compound	space group	functional	long-wavelength Δn
YLiO2	Pmn21	ML-r2SCAN+rVV10 shifted to the HSE06 gap	0.038
monoclinic SiAg6Ge2Te6O3	#5	ML-r2SCAN+rVV10 shifted to the HSE06 gap	0.243
monoclinic Rb2BaCa2Se4	#12	ML-r2SCAN+rVV10 shifted to the HSE06 gap	0.036
C12H9IO	Cc	ML-r2SCAN+rVV10 shifted to the HSE06 gap	0.30
monoclinic AgBa(SeO3)2	#12	ML-r2SCAN shifted to the HSE06 gap	0.46
tetragonal CdBeSe2	#115	ML-r2SCAN shifted to the HSE06 gap	0.060
BaSrMg2Ni2F12	R3	ML-r2SCAN+U shifted to the HSE06 gap	0.0083
monoclinic Ge2OF4	#9	ML-r2SCAN+rVV10 shifted to the HSE06 gap	0.048
monoclinic Rb2GePaSe4	#10	ML-r2SCAN+rVV10 shifted to the HSE06 gap	0.29
triclinic C9H11BrN4	#2	ML-r2SCAN+rVV10 shifted to the HSE06 gap	0.34
RbRhO2	P63/mmc	ML-r2SCAN shifted to the HSE06 gap	0.31
Li2(SeO4)3	C2/c	ML-r2SCAN+U shifted to the HSE06 gap	0.071
orthorhombic KAuIn2S4	#42	ML-r2SCAN shifted to the HSE06 gap	0.159
Ge18H16I2N2O10	P-1	ML-r2SCAN+rVV10 shifted to the HSE06 gap	0.146
tetragonal Cs4Pa2SeSCl10	#107	ML-r2SCAN shifted to the HSE06 gap+SOC	0.100
monoclinic Ba2Pd3O8	#12	ML-r2SCAN shifted to the HSE06 gap	0.227